About these data: all values are estimated by a machine-learned model of the named method and are neither calculated nor measured. Some random noise has been added.

The ML-estimated r²SCAN result for the relaxed work of separation (impurity left on the energetically preferred surface) of Mo₂C(111) coated with Nb(110), with chlorine impurities at 6.1e14 cm⁻² at the boundary (remark: not checked against measurements) is about 0.39 J/m^2.
The ML-estimated r²SCAN number for the relaxed work of adhesion of Nb(110) on LaScO₃(010) with 1.2e15 atoms/cm² of fluorine trapped beneath the film (remark: not checked against measurements) is 0.7 J/m^2.
Based on ML-estimated r²SCAN, the relaxed work of separation for La(001) bonded to La₂O₃(0001) with 7.5e14 atoms/cm² of boron in between (remark: not checked against measurements) is estimated at 1.0 J/m^2.
Within the ML-estimated r²SCAN approximation, the work of separation for Cu(111) on baddeleyite-type HfO₂(111) with oxygen at 14.4 atoms per nm² where the two meet (remark: not checked against measurements) takes the value 0.03 J/m^2.
Here the relaxed separation work (lower of the values for leaving the impurity on the film or on the substrate) for the Tl(0001)/W₂C(111) junction incorporating 1.21 ML of hydrogen (remark: not checked against measurements) is given by ML-estimated r²SCAN as 0.8 J/m^2.
